Task: estimate the ML-r²SCAN+rVV10 result for the Tl(0001)–rutile-structured MgF2(101) interface (remark: this method failed a lab check).
Answer: work of separation 0.3 J/m²

Q: What does ML-r²SCAN+rVV10 give for the W(110)–molybdite-structured MoO3(100) interface (remark: this method failed a lab check)?
A: The work of separation is 2.5 J/m².

Q: What does ML-r²SCAN+rVV10 give for the NiAl(110)–Si-ended A15-structured Mo3Si(110) interface (remark: this method failed a lab check)?
A: The work of separation is 3.1 J/m².

Task: estimate the ML-r²SCAN+rVV10 result for the Au(001)–Sn-ended 211 MAX-structured Zr2SnC(0001) interface (remark: this method failed a lab check).
Answer: work of separation 2.5 J/m²